Predictions of a model fitted to DFT for possibly hypothetical materials (not calculations).

AlRbH<sub>4</sub> (I4<sub>1</sub>/amd, No. 141) by ML-hybrid DFT (HSE06) => estimated E<sub>g</sub> 5.7 eV
Ga<sub>3</sub>Ti<sub>5</sub> (Cmmm, No. 65) by ML-DFT (r2SCAN) => plasma energy 2.3 eV
Sn<sub>25.8</sub>Ga<sub>5.6</sub>In<sub>3.5</sub>O<sub>65.2</sub> glass by ML-r2SCAN+rVV10 (remark: a learned potential made the glass) => mass density 6.5 g cm⁻³
β-Ga<sub>2</sub>O<sub>3</sub>/β-(Al<sub>x</sub>Ga<sub>1−x</sub>)<sub>2</sub>O<sub>3</sub> (x = 0.625) heterostructure (substrate: β-In<sub>0.25</sub>Ga<sub>1.75</sub>O<sub>3</sub>(010)) by an ML model of a dielectric-dependent hybrid + SOC (remark: this method failed a lab check) => VBM of the first layer relative to the second layer 0.1 eV